Approximate values: calculated results with some random noise added.

With the approximate r2SCAN+rVV10 with HSE06 band edges functional, the hole barrier from the lower sheet into the upper for a vertical PtSTe/PtS₂ heterostructure of monolayers (remark: this method failed a lab check: barrier for holes) works out to about -2.5 eV.
Entry for a vertical MoₓW₁₋ₓS₂ (x = 0.5)/PtTe₂ heterostructure of monolayers (remark: this method failed a lab check: barrier for holes): approximate r2SCAN+rVV10 with HSE06 band edges hole barrier from the lower sheet into the upper = 1.5 eV.
With the approximate r2SCAN+rVV10 with HSE06 band edges functional, the hole barrier from the lower sheet into the upper for a vertical GaGeTe/ZrNCl heterostructure of monolayers (remark: this method failed a lab check: barrier for holes) works out to -1.87 eV.
For the hole barrier from the lower sheet into the upper for WSSe on TeO2 (remark: this method failed a lab check: barrier for holes), the approximate r2SCAN+rVV10 with HSE06 band edges value is about -0.96 eV.
If you need the hole barrier from the lower sheet into the upper for a vertical CF/MoTe₂ heterostructure of monolayers (remark: this method failed a lab check: barrier for holes), approximate r2SCAN+rVV10 with HSE06 band edges gives 3.90 eV.
For a vertical PtTeSe/WTeS heterostructure of monolayers (remark: this method failed a lab check: barrier for holes), the hole barrier from the lower sheet into the upper expected from approximate r2SCAN+rVV10 with HSE06 band edges is about -0.7 eV.
Property: hole barrier from the lower sheet into the upper; system: GeS on MoO3 (remark: unreliable, as it has next to no gap; this method failed a lab check: barrier for holes); approximate r2SCAN+rVV10 with HSE06 band edges value: -2.1 eV.
The approximate r2SCAN+rVV10 with HSE06 band edges prediction for the hole barrier from the lower sheet into the upper of a vertical SnS/In2Se3-oct heterostructure of monolayers (remark: unreliable, as it has next to no gap; this method failed a lab check: barrier for holes) is about -1.08 eV.
